At the ML-HSE06 hybrid DFT level, substitutional As on the Se site in B$_{4}$Ba$_{2}$Se$_{13}$ in P2$_{1}$/c (remark: further charges may be stable) shows a transition level above valence band (+1/0) of 0.40 eV.